Approximate values from a learned model for possibly hypothetical materials (not simulated directly).

formula, space group, case, functional, remark, result
"junction between In0.0625Ga0.9375As0.0625Sb0.9375 and Ga0.375Al0.625Sb, (001) orientation, at the in-plane lattice constant of InAs", -, -, ML-HSE06 + spin-orbit coupling, this method failed a lab check, electron barrier from the first layer into the second 0.53 eV
HfZr2Al, P4/mmm, -, ML-r²SCAN, -, plasma energy in r2SCAN 3.76 eV
InAlP2(001) with a TaSi2 overlayer, -, -, ML-r²SCAN, -, interface energy 1.41 J/m²
orthorhombic AuSn4(010)/monoclinic Ni3Sn4(100) junction, -, -, ML-r2SCAN+rVV10, this method failed a lab check, work of separation 2.14 J/m²
FrRbSr6Os2O18, P-1, -, ML-r²SCAN, -, hole mass 11.8 m_e
Al2LaAs3, Cmc2_1, "interstitial La (La_i) diffusion, ion charge: 3, path: the easiest", ML-r2SCAN+rVV10 on a learned potential's paths, -, migration barrier 1.15 eV
Nb6V4MoAs4S8, I4mm, -, ML-r²SCAN, -, plasma frequency 2.23 eV
Cu2RhIn (213), I4/mmm, -, ML-r2SCAN+rVV10, -, work function 4.52 eV